At the ML-r2SCAN+rVV10 level, amorphous Ge28As23Ag23Si26 (remark: a learned potential made the glass) shows a mass per unit volume of 5.77 g/cm³. According to ML-r2SCAN+rVV10 with HSE06 band edges, a substitutional N impurity at the S site (NS) in rhombohedral Cd4OS3 in R3m, #160 (remark: further charges may be stable) has an acceptor ionization energy (0/-1) of 0.80 eV. At the ML-r2SCAN+U and HSE06 level, monoclinic AgAu2V3O12 in C2/c, #15 shows a static dielectric constant κ of 8.8. According to ML-r2SCAN+rVV10 with HSE06 band edges, the Zn(10-10)/Bi2Se3 monolayer contact (remark: this method failed a lab check) has an Ec − EF at the interface of -0.78 eV. At the ML-DFT-r2SCAN level, a (010)-oriented orthorhombic AgRe surface in Cmmm, #65 shows a surface formation energy of 0.95 J/m^2. At the ML-DFT-r2SCAN level, Ga as a dilute alloying solute in hexagonal La in P6_3/mmc, #194 shows a solution enthalpy referenced to the pure solute element of -0.91 eV. According to ML-r2SCAN+rVV10, monolayer SnSe on TiS2 has a rigid work of separation of 0.41 J/m^2. At the ML-r2SCAN+rVV10 level, triclinic C16H10N4 in P-1, #2 shows an electron effective mass of 3.7 m_e.